Surrogate-model predictions

We ran surrogate HSE06 on Ca at the Sr position adjacent to F at the O position in tetragonal O₃SrTi and found that its binding energy (positive = bound) for E_F at the CBM is -0.15 eV.
When Ga at the Be position adjacent to Te at the O position in wurtzite BeO is calculated with surrogate HSE06 (remark: shallow levels aren't counted), the (+/-) thermodynamic transition level above the valence band edge is 6.83 eV.
When a H interstitial defect adjacent to a K interstitial defect in cuprite (Cu₂O) is calculated with ML-predicted HSE06, the binding energy (positive = bound) for neutral defects is 1.35 eV.
We ran ML-predicted HSE06 on a N substitutional adjacent to a vanadium substitutional in Si-I and found that its binding energy (positive = bound) for neutral defects is 1.76 eV.
When F on O's site next to Sn on Zn's site in InGaZnO4 (P2/m) (an ordered alloy) is calculated with ML-HSE06, the binding energy (positive = bound) for E_F at the CBM is 0.03 eV.
When Se on O's site next to interstitial O in alpha-Al2O3 (R-3c) is calculated with ML-HSE06 (remark: shallow levels aren't counted), the (+/0) thermodynamic transition level above the valence band edge is 2.31 eV.
When Sn at the Ge position adjacent to a Si vacancy in zinc-blende GeSi (F4̄3m, cubic) (ordered alloy) is calculated with surrogate HSE06 (remark: shallow levels aren't counted), the (-/2-) thermodynamic transition level above the valence band edge is 0.81 eV.
We ran ML-predicted HSE06 on Ca at the W position adjacent to In at the W position in tungstenite (S₂W) (P6₃/mmc, hexagonal) and found that its binding energy (positive = bound) for neutral defects is 0.82 eV.
We ran estimated HSE06 on Sn at the Al position adjacent to Ti at the Al position in zinc-blende AlAs (F4̄3m, cubic) and found that its binding energy (positive = bound) for E_F at the VBM is -0.27 eV.
We ran ML-predicted HSE06 on Si on Ga's site next to interstitial C in beta-Ga2O3 (C2/m) and found that its binding energy (positive = bound) for Si_Ga (q = +1) + Cᵢ (q = 0) ⇌ (Si_Ga-Cᵢ) (q = +1) is 0.16 eV.
We ran ML-estimated HSE06 on Mo migration by the interstitial mechanism in TiO2 (P42/mnm) (rutile, charge +6) and found that its migration barrier is 1.32 eV.
We ran ML-estimated HSE06 on I at the Sb position adjacent to I at the Sb position in zinc-blende GaSb (F4̄3m, cubic) (remark: shallow levels aren't counted) and found that its (4+/2+) thermodynamic transition level above the valence band edge is 0.11 eV.
When F on As's site next to a vacancy of As in CuAu-I ordered InGaAs2 (P-4m2) (an ordered alloy) is calculated with ML-predicted HSE06, the binding energy (positive = bound) for E_F at the CBM is 0.53 eV.
When Li at the Al position adjacent to Te at the N position in 2H-AlN is calculated with ML-estimated HSE06, the binding energy (positive = bound) for Li_Al (q = +1) + Te_N (q = +3) ⇌ (Li_Al-Te_N) (q = +4) is 4.92 eV.
We ran estimated HSE06 on Te on Ge's site next to interstitial Li in diamond-cubic Ge (Fd-3m) and found that its binding energy (positive = bound) for E_F at the CBM is 0.06 eV.
We ran surrogate HSE06 on a N vacancy adjacent to a K interstitial defect in sinoite (N₂OSi₂) and found that its binding energy (positive = bound) for E_F at midgap is 1.97 eV.
When a C antisite on the Si site adjacent to Ti at the Si position in 4H-CSi is calculated with surrogate HSE06, the binding energy (positive = bound) for neutral defects is 0.07 eV.
We ran estimated HSE06 on C at the Sn position adjacent to Si at the Sn position in rutile O₂Sn (P4₂/mnm, tetragonal) (remark: shallow levels aren't counted) and found that its (2+/+) thermodynamic transition level above the valence band edge is 0.4 eV.
When Al at the Zr position adjacent to a Na interstitial defect in m-O₂Zr is calculated with surrogate HSE06 (remark: shallow levels aren't counted), the (+/0) thermodynamic transition level above the valence band edge is 0.7 eV.
We ran surrogate HSE06 on Li at the Zr position adjacent to Mg at the Hf position in HfO₄Zr (Pc, monoclinic) (ordered alloy) and found that its binding energy (positive = bound) for Li_Zr (q = -3) + Mg_Hf (q = -2) ⇌ (Li_Zr-Mg_Hf) (q = -5) is -0.76 eV.
We ran surrogate HSE06 on Na at the Ca position adjacent to Si at the Ca position in CaF₂ (Fm3̄m, cubic) and found that its binding energy (positive = bound) for Na_Ca (q = 0) + Si_Ca (q = +2) ⇌ (Na_Ca-Si_Ca) (q = +2) is 0.61 eV.
We ran ML-estimated r²SCAN on Ta migration by the vacancy mechanism in La2O3 (P-3m1) (hexagonal, on La's site, paired with a vacancy of La, charge -3) and found that its migration barrier is 1.91 eV.
We ran surrogate r²SCAN on diffusion of W-site Sb via W vacancies in bcc W (Im3̄m, cubic) and found that its migration barrier is 2.31 eV.
When a Si substitutional adjacent to a Cu interstitial defect in diamond (C) is calculated with surrogate HSE06 (remark: shallow levels aren't counted), the (+/0) thermodynamic transition level above the valence band edge is 3.35 eV.